Estimates from a network trained on simulations for real and hypothetical materials.

## FeGe2NbO8 (Immm)
ML-r2SCAN+U results
magnetisation: 0.00 T

## Cd2ZnSe2S (Cmc21)
ML-HSE results
reflectance below the gap: 0.17

## CsRbGa2As2O7 (Imm2)
ML-r²SCAN results
hole density of states mass: 9 m_e

## NiIr2Ga5 (Immm)
ML-r²SCAN results
hydrostatic bulk modulus: 148 GPa

## CsCa2ReN4 (Pmn21)
ML-r2SCAN shifted to the HSE06 gap results
birefringence at long wavelengths: 0.019

## La3GeBr3 (I4132)
ML-r2SCAN+rVV10 results
elastic constant (C12): 12 GPa

## BaMg2Rh (Cmcm)
ML-r²SCAN results
permittivity at 633 nm (ε1): -5

## Pt3GaSn (C2/c)
ML-r²SCAN results
cohesive energy with spin-orbit coupling: 4.7 eV/atom

## Ru3Rh13 (Amm2)
ML-r²SCAN results
volume: 14 Å³/atom

## PrNiAg2 (Cmmm)
ML-r²SCAN results
sunlight absorbed by an opaque piece: 39 %

## Ag2SO4 (Fddd), Cl-on-O substitution (Cl(O))
ML-r2SCAN with HSE06 band edges results
remark: further charges may be stable
transition level below conduction band (0/-1): 1.4 eV

## Ba4AgO (Cmcm)
ML-r²SCAN results
lowest plasma frequency: 1.4 eV